Approximate values: calculated results with some random noise added.

System: a solid solution of cadmium in rhodium at a temperature of 700 K; functional: approximate r2SCAN meta-GGA; E_seg,min: -0.82 eV.
Note on a solid solution of gold in iridium at a temperature of 800 K: E_seg,min with approximate r2SCAN meta-GGA is -1.1 eV.
The value we adopt for the approximate r2SCAN meta-GGA E_seg,min of a solid solution of hafnium in platinum at a temperature of 550 K is -0.13 eV.
Evaluating the E_seg,min for Na in Ni at 700 K with approximate r2SCAN meta-GGA gives about -1.22 eV.
Checked the approximate r2SCAN meta-GGA E_seg,min for O in Au at 550 K and got about -0.82 eV.
For Fe solute in hcp Co at 500 K, the E_seg,min at the approximate r2SCAN meta-GGA level of theory is -0.38 eV.
Density functional theory with approximate r2SCAN meta-GGA puts the E_seg,min for a solid solution of strontium in nickel at a temperature of 700 K at about -2.47 eV.
Applied to a solid solution of ruthenium in cobalt at a temperature of 400 K, approximate r2SCAN meta-GGA gives the E_seg,min as -0.3 eV.
According to approximate r2SCAN meta-GGA, the E_seg,min for Sb in Ti at 450 K equals -0.3 eV.
For a solid solution of barium in molybdenum at a temperature of 650 K, the E_seg,min at the approximate r2SCAN meta-GGA level of theory is -3.05 eV.
For a solid solution of zinc in silver at a temperature of 550 K, the E_seg,min expected from approximate r2SCAN meta-GGA is -0.28 eV.
Note that the approximate r2SCAN meta-GGA E_seg,min for Re in Ni at 450 K is about 0.06 eV.
In approximate r2SCAN meta-GGA, the E_seg,min associated with Be in Ni at 500 K is about -0.60 eV.
If approximate r2SCAN meta-GGA is used for a solid solution of chlorine in tantalum at a temperature of 900 K, the resulting E_seg,min is -2.63 eV.
